Neural-network predictions for materials that may not exist:

With ML-r2SCAN+rVV10 with HSE06 band edges, we obtain for single-layer SnO contacted by HfTe2 (remark: this method failed a lab check) a φBn of 2.63 eV.